A fitted model's guesses for materials that may not exist.

crystal & space group & system & theory & remark & result \\
\hline
CsO$_3$Sb & C2/m, #12 & - & ML-PBE0 & - & static dielectric constant 9.6 \\
(114) Pd$_5$SnZr$_2$ surface & I4/mmm, #139 & - & ML-r2SCAN meta-GGA & - & workfunction 4.37 eV \\
(201) Ge$_2$Si surface & Pmma, #51 & - & ML-r2SCAN meta-GGA & - & ionization potential 4.92 eV \\
In$_{0.3125}$Al$_{0.125}$Ga$_{0.5625}$P$_{0.4375}$Sb$_{0.5625}$/GaAsSb (Sb fraction 0.75) heterojunction grown on In$_{0.875}$Al$_{0.125}$As(001) & - & - & ML-HSE06 with spin–orbit coupling & this method failed a lab check & band offset CBM(GaAs$_{0.25}$Sb$_{0.75}$) − CBM(In$_{0.3125}$Al$_{0.125}$Ga$_{0.5625}$P$_{0.4375}$Sb$_{0.5625}$) -0.12 eV \\
ordered TaVMo$_{0.875}$W$_{0.125}$ & P4/nmm, #129 & - & ML-r2SCAN meta-GGA & - & resistivity ρ at 300 K 17.5 uOhm cm \\
(0001) Al$_3$CuHfSc surface & R$\bar{3}$m, #166 & - & ML-r2SCAN meta-GGA & - & O adsorption energy (r2SCAN) -2.41 eV \\
AlBeInS$_6$Si & P3$_1$, #144 & interstitial hydrogen (H$_{\mathrm{i}}$) & an ML model of the study of a defect (r2SCAN, against HSE06's band edges) & further charges may be stable & defect formation energy E$_f$ (E$_F$ at midgap, most favorable chemical potentials) 1.27 eV \\
largely disordered Lu$_3$Nb gate on amorphous Al$_2$O$_3$ & - & - & ML-r2SCAN meta-GGA & a learned potential made the glass; this method failed a lab check & effective work function of the metal on the dielectric 3.31 eV \\
KBiNb4O4F16 & Pnn2 & - & ML-r2SCAN meta-GGA & - & hole effective mass 11.2 m_0 \\
ordered Rb$_{0.875}$Na$_{0.125}$Si & Pa$\bar{3}$, #205 & - & ML-r2SCAN meta-GGA & - & electron band mass 1.09 m_0 \\
amorphous La0.7Ga0.3O1.5 on InP & - & - & ML-r2SCAN with hybrid band edges & a learned potential made the glass; this method failed a lab check & ΔE$_c$ (La$_{0.7}$Ga$_{0.3}$O$_{1.5}$ minus InP) 2.31 eV \\
B$_4$CKN$_3$ & Cmcm, #63 & - & ML-HSE06 hybrid DFT & - & estimated energy gap 2.27 eV \\
Immm CsO(010) on C2/c YNbO4(010) & - & - & ML-r2SCAN+rVV10 with HSE06 band edges & - & band offset VBM(CsO) − VBM(YNbO$_4$) 3.33 eV \\
film of amorphous La$_{0.9}$Zr$_{0.1}$O$_{0.94}$N$_{0.4}$ on InAlAs$_2$ & - & - & ML-r2SCAN with hybrid band edges & a learned potential made the glass; this method failed a lab check & ΔE$_c$ (La$_{0.9}$Zr$_{0.1}$O$_{0.94}$N$_{0.4}$ minus InAlAs$_2$) 1.03 eV \\
Ni$_2$O$_5$Se & Pnnm, #58 & - & ML-r2SCAN+U & - & estimated energy gap 1.99 eV \\
CuFSe$_2$ & P2$_1$/c, #14 & - & ML-HSE06 hybrid DFT & - & estimated energy gap 1.24 eV \\
RhO$_2$ on top of 3C-SiC(110) & - & - & ML-r2SCAN with HSE06 band edges & this method failed a lab check & n-type SBH 0.99 eV \\
AuCu$_2$Y$_3$ & P4/mmm, #123 & yttrium diffusion via vacancies, path: the easiest & ML-r2SCAN on a learned potential's paths & - & migration barrier 0.74 eV \\
As$_2$C$_2$O$_9$Zr & C2/m, #12 & - & ML-r2SCAN+rVV10 & - & electron band mass 2.03 m_0 \\
barium oxide (BaO) & P2$_1$/c, #14 & interstitial oxygen (O$_{\mathrm{i}}$) diffusion, path: the easiest & ML-HSE06 on a learned potential's paths & - & migration barrier 0.77 eV \\
B$_4$CoN$_4$Pd$_3$Sr$_4$ & Pm, #6 & - & ML-r2SCAN meta-GGA & - & modulus of elasticity in shear 51 GPa \\
Y6RuCu5 & Pmna & - & ML-r2SCAN meta-GGA & - & plasma frequency 3.93 eV \\
cubic Ge(110) on top of cubic AlP(100), lattice match 2 & - & - & ML-r2SCAN+rVV10 with HSE06 band edges & - & band offset VBM(Ge) − VBM(AlP) 1.72 eV \\
Pd$_2$Ga on top of 3C-SiC(110) & - & - & ML-r2SCAN with HSE06 band edges & this method failed a lab check & n-type SBH 0.69 eV \\
ErPt2 on Cd2SeTe(001) & - & - & ML-r2SCAN meta-GGA & - & γ$_{int}$ 0.24 J/m2 \\
AsBaNa$_2$RaSb & Pmc2$_1$, #26 & - & ML-HSE06 hybrid DFT & - & estimated energy gap 1.26 eV \\
(130) InMg$_3$Rh surface & Cmcm, #63 & - & ML-r2SCAN meta-GGA & - & workfunction 3.82 eV \\
cubic Cs$_2$SnCl$_6$(110) covered by face-centered cubic Pb(111) & - & - & ML-r2SCAN+rVV10 & this method failed a lab check & ideal work of separation 0.26 J/m2 \\
KAg2YCl6 & R3 & - & ML-r2SCAN and r2SCAN+rVV10 & - & static dielectric constant 7.3 \\
AgTa$_{0.75}$Nb$_{0.25}$O$_3$/SrSnO$_3$ heterojunction grown on KTaO$_3$(001) & - & - & an ML model of a dielectric-dependent hybrid with spin–orbit coupling & this method failed a lab check & band offset CBM(SrSnO$_3$) − CBM(AgTa$_{0.75}$Nb$_{0.25}$O$_3$) 0.40 eV \\
AlAsS3 & C2/m & - & ML-r2SCAN+rVV10 & - & estimated energy gap 1.53 eV \\
4H-CdBr$_2$(0001) [4H polytype] on top of monoclinic LaNbO$_4$(010) & - & - & ML-r2SCAN+rVV10 with HSE06 band edges & - & band offset VBM(CdBr$_2$) − VBM(LaNbO$_4$) -0.04 eV \\